Estimated by a model fitted to DFT

crystal	functional	remark	work of separation [J/m²]
Rh(001) on B-ended HfB2(0001) (aluminium diboride structure)	estimated r2SCAN+rVV10	this method has passed no lab check, and failed one on pairs that react	5.66
YSi$_2$(10$\bar{1}$0) [P6/mmm]/PdS$_2$(001) [Pbca] interface	estimated r2SCAN+rVV10	this method failed a lab check: work of separation	0.8
PdSi(101) [Pnma]/Pt$_2$Si(101) [I4/mmm] interface	estimated r2SCAN+rVV10	-	2.5
NiGe(001) [Pnma]/P(010) [Cmce] interface	estimated r2SCAN+rVV10	this method failed a lab check: work of separation	0.78
Si$_3$N$_4$(10$\bar{1}$0) [P6$_3$/m]/BiOCl(001) [P4/nmm] interface	estimated r2SCAN+rVV10	-	0.5
WC(11$\bar{2}$0) [P$\bar{6}$m2]/NaCl(110) [Fm$\bar{3}$m] interface	estimated r2SCAN+rVV10	this method failed a lab check: work of separation	0.65
CoPt(001) [P4/mmm]/Co$_2$B(110) [I4/mcm] interface	estimated r2SCAN+rVV10	-	4.13
Ca$_3$WO$_6$(001) [P2$_1$/c]/Ba$_3$P$_4$(010) [Fdd2] interface	estimated r2SCAN+rVV10	-	0.72
LaGa$_2$(10$\bar{1}$2) [P6/mmm]/Co$_2$FeAl(110) [Fm$\bar{3}$m] interface	estimated r2SCAN+rVV10	-	2.49
Cmcm TlI(010) on Pna21 MgGeN2(100)	estimated r2SCAN+rVV10	-	0.83
Rb$_2$SnCl$_6$(110) [Fm$\bar{3}$m]/CsN$_3$(110) [I4/mcm] interface	estimated r2SCAN+rVV10	-	0.12
NiB(010) [Cmcm]/WC(10$\bar{1}$1) [P$\bar{6}$m2] interface	estimated r2SCAN+rVV10	-	3.78
Hf$_3$Si$_2$(110) [P4/mbm]/NbIr(101) [P4/mmm] interface	estimated r2SCAN+rVV10	-	4.58
Pd$_2$B(101) [Pnnm]/Rh(110) [Fm$\bar{3}$m] interface	estimated r2SCAN+rVV10	-	4.12
MnPd(101) [P4/mmm]/Sb$_2$Se$_3$(101) [Pnma] interface	estimated r2SCAN+rVV10	this method failed a lab check: work of separation	1.82
PbS(110) [Fm$\bar{3}$m]/CuInSe$_2$(101) [I$\bar{4}$2d] interface	estimated r2SCAN+rVV10	-	0.54
NiSi$_2$(111) [Fm$\bar{3}$m]/SnSe$_2$(0001) [P$\bar{3}$m1] interface	estimated r2SCAN+rVV10	this method failed a lab check: work of separation	0.88
Cmcm TaB(001) on Cmcm YSi(010)	estimated r2SCAN+rVV10	-	3.39
RuSb$_2$(010) [Pnnm]/RuAs$_2$(101) [Pnnm] interface	estimated r2SCAN+rVV10	-	1.97
BaAg$_5$(10$\bar{1}$0) [P6/mmm]/Ni(100) [Fm$\bar{3}$m] interface	estimated r2SCAN+rVV10	-	2.62
TaB$_2$(10$\bar{1}$1) [P6/mmm]/HfO$_2$(111) [Fm$\bar{3}$m] interface	estimated r2SCAN+rVV10	this method failed a lab check: work of separation	0.99
Pt(100) [Fm$\bar{3}$m]/NdMg$_2$(100) [Fd$\bar{3}$m] interface	estimated r2SCAN+rVV10	-	4.56
interface between Fe(110) and WSi-ended W$_5$Si$_3$(110) (W5Si3 structure)	estimated r2SCAN+rVV10	this method has passed no lab check, and failed one on pairs that react	4.91
YB$_6$(110) [Pm$\bar{3}$m]/LaScO$_3$(100) [Pnma] interface	estimated r2SCAN+rVV10	this method failed a lab check: work of separation	2.15